# Properties predicted by machine learning for materials that may not exist (not simulated directly)

When Ta$_{4}$Mn$_{8}$Si$_{3}$Rh$_{3}$ (P4/mcc) is calculated with ML-r2SCAN, the interband ε$_{2}$ at 1 eV is 35.6. When TaB$_{2}$(0001) [P6/mmm]/CaSi$_{2}$(201) [Cmce] is calculated with ML-r²SCAN+rVV10, the contact potential difference is 1.09 eV. We ran ML-r²SCAN+U on TiCu$_{2}$O$_{6}$ (P3) and found that its F$_{vib}$ including zero-point energy at 298 K is 45 meV per atom. When BaEuSe2 (R-3m) is calculated with ML-r²SCAN+rVV10, the atomisation energy per atom including spin-orbit effects is 4.79 eV/atom. We ran ML-r2SCAN on SrAg$_{2}$O$_{2}$ (P$\bar{3}$m1) and found that its polaron effective mass m$_{p}$* (holes) is 3.37 mₑ. We ran ML-r2SCAN on YIrZn (Cmcm) and found that its optical absorption per unit volume of a small spherical particle in water between 400 and 700 nm is 17.2 μm²/μm³. We ran ML-r2SCAN on LaTb$_{3}$Co$_{7}$Si$_{7}$ (P4/nmm) (remark: 4f moments left out) and found that its net magnetization is 0.002 μB per atom. When Sc$_{2}$Mn$_{7}$V$_{2}$Si$_{3}$ (Fm$\bar{3}$m) is calculated with ML-r2SCAN, the maximum local spin magnetic moment μ$_{spin}$ within a sphere is 3.21 μ_B. We ran ML-r2SCAN on Sr$_{4}$Cu$_{7}$Ni$_{7}$Ge$_{24}$ (P4mm) and found that its optical absorption per unit volume of a small spherical particle in water between 400 and 700 nm is 13.5 μm²/μm³. We ran ML-HSE06+SOC on a Ga$_{0.9375}$Al$_{0.0625}$As/Ge$_{0.375}$Si$_{0.625}$ heterostructure, (001) orientation, at the in-plane lattice constant of Si$_{0.75}$Ge$_{0.25}$ and found that its predicted energy gap of Al$_{0.0625}$Ga$_{0.9375}$As is 1.25 eV. We ran ML-r²SCAN+rVV10 on the (110) face of Bi$_{5}$Sb$_{3}$O$_{15}$ (Pnc2) (from the bulk band edges) and found that its conduction band minimum below the vacuum level is 3.86 eV. When Ba7Ta3O15 (P1) is calculated with ML-r2SCAN, the density of states effective mass of holes is 7.7 mₑ. When AgGeAs (P4$_{2}$/mmc) is calculated with ML-r2SCAN, the reflectance at a wavelength of 650 nm is 45.7 %. We ran ML-r²SCAN+rVV10 on Mg$_{5}$Ni$_{12}$H$_{10}$C$_{18}$N$_{10}$O$_{20}$ (P2$_{1}$/m) and found that its predicted minimum direct energy gap is 0.78 eV. When Ti$_{2}$Ir$_{12}$P$_{7}$ (Pm) is calculated with ML-r2SCAN, the longitudinal acoustic velocity is 5.03 km s⁻¹. When Mg$_{8}$Zn$_{8}$Si$_{16}$SbAs$_{31}$ (P$\bar{1}$) is calculated with ML-r2SCAN, the energy separation between the two lowest conduction bands is 0.11 eV.